Calculated results with some random noise added

With approximate HSE06 hybrid DFT, we obtain for the P–F complex (P_{Si}–F_{C}) in 4H-silicon carbide a complex binding energy for neutral defects (positive if bound) of 2.59 eV.
With approximate HSE06 hybrid DFT, we obtain for C on N's site next to Zr on Al's site in wurtzite AlN (space group P63mc) (remark: at or just beyond a band edge in HSE06) a transition level ε(-/2-) measured from the VBM of 5.66 eV.
Calculations on the F–S complex (Fᵢ–S_{O}) in monoclinic hafnium oxide (space group P2₁/c) with approximate HSE06 hybrid DFT (remark: S_O–F_i(+5) can rearrange into a lower defect; the host may rearrange around S_O–F_i(+5); S_O–F_i(+5) may not be converged; S_O–F_i(+3) can rearrange into a lower defect; S_O–F_i can rearrange into a lower defect; the host may rearrange around S_O–F_i(+3)) yield a transition level ε(5+/3+) measured down from the CBM of 4.59 eV.
Calculations on the H–Mg complex (Hᵢ–Mg_{Hf}) in HfZrO₄ (HZO) (space group Pc) (ordered alloy structure) with approximate HSE06 hybrid DFT (remark: the host may rearrange around Mg_Hf–H_i(+2); a lower state of Mg_Hf–H_i(+2) may be missing; the host may rearrange around Mg_Hf–H_i(+1)) yield a transition level ε(2+/+) measured from the VBM of 0.99 eV.